ML-vdW-DF3-opt2 predicts that monoclinic NbWReS₆ (space group #11) has a ΔHf of -0.91 eV per atom. ML-r²SCAN gives monoclinic Cs₂BaSrH₆ (space group #14) an average lattice thermal conductivity κL at 300 K without isotope scattering (Boltzmann transport equation, r2SCAN) of 1.33 W/m-K.